compound, symmetry, case, method, remark, result
Ir(111)/AlF3(01−12), -, -, ML-r2SCAN+rVV10 with HSE06 band edges, -, ΦBn 2.41 eV
YCoTe2, #57, -, ML-DFT (r2SCAN), -, ΔEf -0.89 eV atom⁻¹
monolayer HfSe2 on Ti2CCl2, -, -, ML-r2SCAN+rVV10, -, work of separation without relaxation 0.24 J m-2
Ba4AlGaBi2S10, Cmc21, "Ga on Bi's site, in the growth that favours it most", ML-r2SCAN+rVV10 with HSE06 band edges, further charges may be stable, ΔHf (EF = E_VBM + Eg/2) 0.90 eV
melt-quenched amorphous Si0.96P0.04O2.02, -, -, ML-r2SCAN+rVV10, a learned potential made the glass, density 2.22 g/cc
magnesium tellurite, #62, -, ML-DFT (r2SCAN), -, bulk modulus B 94 GPa
GdNb3C4(101) surface, #12, -, ML-DFT (r2SCAN), -, workfunction 3.31 eV
Fm-3m Zr(110) on I-42d ZnGeAs2(110), -, -, ML-r2SCAN+rVV10 with HSE06 band edges, this method failed a lab check, ΦBn 0.55 eV
monolayer BiOCl on RuAl(110), -, -, ML-r2SCAN+rVV10 with HSE06 band edges, this method failed a lab check, ΦBn -0.26 eV
V2Co2NiO9, #186, -, ML-DFT (r2SCAN), -, ΔEf -1.80 eV atom⁻¹
melt-quenched amorphous S0.62Ge0.29Te0.09, -, -, ML-r2SCAN+D3, a learned potential made the glass, energy of formation -0.21 eV atom⁻¹
amorphous Sb27As12Ge12S36Te13, -, -, ML-hybrid DFT (HSE06), a learned potential made the glass, predicted electronic band gap ignoring tail states 1.79 eV
ZnRuTi(PO4)3, #161, -, ML-r2SCAN+U, -, shear elastic modulus 55 GPa
Ga2TiO2(0001) surface, #164, -, ML-DFT (r2SCAN), -, workfunction 4.38 eV
BaPaS3, Pnma, "(001) surface, from the bulk band edges", ML-r2SCAN+rVV10, -, IP 3.58 eV
Ba2CoVO6(100) surface, #225, from the bulk band edges, ML-r2SCAN+U, -, IP 4.37 eV